This document contains no calculations or measurements, only machine-learned estimates of what each named method would give. Some random noise has been added.

In ML-predicted r2SCAN+rVV10, the relaxed work of separation associated with the indium(101)/β-YF3-type yttrium fluoride (010) stack with C at a dose of 2.7e14 cm^-2 between the layers (remark: this method failed a lab check: a work of adhesion's change between two substrates) is 0.3 J/m^2.
Going by ML-predicted r2SCAN+rVV10, the relaxed work of separation (cost per unit area of detaching the film, with the impurity on the more favourable face) for the copper(111)/BaO-terminated cubic perovskite-type barium zirconate (001) junction incorporating 4.7e14 B atoms per square centimetre (remark: this method failed a lab check: a work of adhesion's change between two substrates) should be 1.7 J/m^2.
Using ML-predicted r2SCAN meta-GGA, we find that the relaxed work of adhesion for magnesium(0001) on rock salt-type niobium carbide (001) with H at 1/3 monolayer coverage where the two meet (remark: not checked against measurements) is 1.4 J/m^2.
The ML-predicted r2SCAN+rVV10 value of the work of separation (relaxed, with the impurity staying on whichever surface gives the lower energy) for the rhodium(111)/titanium dioxide (101) (rutile type) boundary decorated with 8.0 atoms/nm² of N (remark: this method failed a lab check: a work of adhesion's change between two substrates) is 0.5 J/m^2.
